# Neural-network predictions for possibly hypothetical materials

At the ML-r2SCAN level, SrCaCoN (Cmcm) shows a shear modulus of 29.5 GPa.

At the ML-r²SCAN+rVV10 level, ZnCu$_{7}$Ni$_{6}$Pd$_{10}$ (P2$_{1}$3, no. 198) shows a shear modulus of 61 GPa.

At the ML-r2SCAN level, LiNpAsO (P4/nmm, no. 129) shows a shear modulus of 48.1 GPa.

According to ML-r²SCAN+U, FrCsCuAsPO$_{7}$ (P$\bar{1}$, no. 2) has a shear modulus of 12.0 GPa.